# Values estimated by a neural network for possibly hypothetical materials (not first-principles results)

Task: estimate the ML-HSE06 result for Pt2MgK2O6 (11-1) (C2/m, No. 12) (from the bulk band edges).
Answer: valence band maximum below the vacuum level 5.33 eV

Q: What does ML-r²SCAN+U give for the (201) surface of CaCr2O4 (Pmmn) (from the bulk band edges)?
A: The valence band maximum below the vacuum level is 5.24 eV.

Task: estimate the ML-r2SCAN result for the (131) surface of Cd2TiO4 (Fddd) (from the bulk band edges).
Answer: valence band maximum below the vacuum level 6.95 eV

Q: What does ML-HSE06 give for the (11-1) surface of CuWO4 (P21/c) (from the bulk band edges)?
A: The valence band maximum below the vacuum level is 8.41 eV.

Q: What does ML-r²SCAN+U give for Mn3Sr2Ba2O10 (013) (Pmma, No. 51) (from the bulk band edges)?
A: The valence band maximum below the vacuum level is 5.30 eV.

Task: estimate the ML-r²SCAN+U result for CeKP4O12 (10-1) (P2_1, No. 4) (from the bulk band edges).
Answer: valence band maximum below the vacuum level 5.83 eV

Task: estimate the ML-r2SCAN result for Zn9Ge3W3N16 (0001) (P3, No. 143) (from the bulk band edges).
Answer: valence band maximum below the vacuum level 5.92 eV

Task: estimate the ML-HSE06 result for Sc2Si2O7 (210) (Pnma, No. 62) (from the bulk band edges).
Answer: valence band maximum below the vacuum level 8.85 eV